| compound | method | valence offset (film less substrate) [eV] |
|---|---|---|
| P63mc CdBr2(0001) [4H polytype] on Pmc21 AlGaN2(100) [wurtzite (11-20)] | ML-r2SCAN+rVV10 with HSE06 band edges | -1.47 |
| WS$_{2}$(0001)/monoclinic BiTaO$_{4}$(110) interface | ML-r2SCAN+rVV10 with HSE06 band edges | 0.62 |